- CuSrTe3Y (Pnma): ML-r²SCAN hole eff. mass 0.57 m_0
- amorphous Ti0.9Y0.1O1.95 on GaN: ML-r2SCAN with hybrid band edges (remark: a learned potential made the glass; this method failed a lab check) conduction-band offset ΔE<sub>c</sub> (Ti<sub>0.9</sub>Y<sub>0.1</sub>O<sub>1.95</sub> relative to GaN) 0.66 eV
- SrHf<sub>0.5</sub>Ti<sub>0.5</sub>O<sub>3</sub>/K<sub>0.5</sub>Na<sub>0.5</sub>NbO<sub>3</sub> heterojunction, coherently strained to (001)-oriented PbZr<sub>0.75</sub>Sn<sub>0.25</sub>O<sub>3</sub>: an ML model of a dielectric-dependent hybrid with spin–orbit coupling (remark: this method failed a lab check) E<sub>v</sub>(SrHf<sub>0.5</sub>Ti<sub>0.5</sub>O<sub>3</sub>) - E<sub>v</sub>(K<sub>0.5</sub>Na<sub>0.5</sub>NbO<sub>3</sub>) -0.38 eV
- Hf2Mo3Nb (P63/mmc), (10-12) surface: ML-r²SCAN surface energy γ 2.80 J/m2